# Surrogate-model predictions for possibly hypothetical materials

Calculations on orthorhombic La$_{9}$Zn$_{6}$IrRu (Pmn2$_{1}$) with ML-DFT-r2SCAN yield a modulus of elasticity in shear of 16.7 GPa.
Calculations on non-crystalline Lu$_{0.7}$Zn$_{0.3}$O$_{x}$ with ML-r2SCAN+rVV10 (remark: a learned potential made the glass) yield an E-modulus of 109 GPa.